A fitted model's guesses for materials that may not exist (not first-principles results):

Q: What does ML-r2SCAN+rVV10 with HSE06 band edges give for single-layer SnO supported on Sc(0001) (remark: this method failed a lab check)?
A: The φ$_{Bn}$ is 1.6 eV.

Q: What does ML-HSE06 give for orthorhombic Na$_2$GeS$_2$ in Ibam, no. 72?
A: The predicted bandgap is 2.1 eV.

Task: estimate the ML-r2SCAN result for the Fe impurity in Al at T = 550 K.
Answer: free energy change per solute atom on segregation from the bulk to grain boundaries -0.4 eV

Q: What does ML-r2SCAN+U and HSE06 give for trigonal FeTiSbO$_6$ in P-31c, no. 163?
A: The electronic part of the relative permittivity (ε$_{el}$) is 5.1.

Q: What does ML-r2SCAN+rVV10 give for orthorhombic Sc$_5$Sb$_2$Te$_2$ in Cmce, no. 64?
A: The ΔH$_f$ is -1.1 eV/atom.

Q: What does ML-r2SCAN+rVV10 give for monoclinic Au$_2$Y$_2$TeSe$_3$ in C2, no. 5?
A: The modulus of rigidity (G) is 18 GPa.

Task: estimate the ML-r2SCAN result for the (001) surface of CaCo2Si2 in P4/nmm.
Answer: vacuum work function 2.4 eV

Task: estimate the ML-r2SCAN result for the (331) cubic HoBe$_{12}$ surface in Fm-3m, no. 225.
Answer: surface energy σ 2.4 J m⁻²

Q: What does ML-HSE06 give for monoclinic Ag$_3$SeI in P2$_1$, no. 4?
A: The predicted bandgap is 1.3 eV.

Task: estimate the ML-r2SCANh result for trigonal La$_3$Al$_5$SiO$_{14}$ in P3, no. 143.
Answer: ε(0) 17

Q: What does ML-r2SCAN give for orthorhombic Na$_2$PO$_3$ in Cmc2$_1$, no. 36?
A: The ΔH$_f$ is -2.3 eV/atom.

Task: estimate the ML-r2SCAN result for NdTa8Al4Ge4 in P-1.
Answer: bulk modulus B$_0$ 160 GPa

Q: What does ML-r2SCAN give for the (311) surface of MgAl2S4 in Fd-3m?
A: The surface energy σ is 0.7 J m⁻².

Q: What does ML-r2SCAN with HSE06's shift give for amorphous Y49Hf46Zr5 oxynitride with 22% N (remark: a learned potential made the glass; this method failed a lab check)?
A: The predicted Tauc bandgap E$_g$ is 3.8 eV.

Q: What does ML-r2SCAN, from the Fermi surface give for V2S in Pbcm?
A: The directionally averaged Drude plasma energy is 1.6 eV.

Task: estimate the ML-r2SCAN+rVV10 result for CdMgIn2Cl6 in R-3.
Answer: conduction-band effective mass 0.6 m_e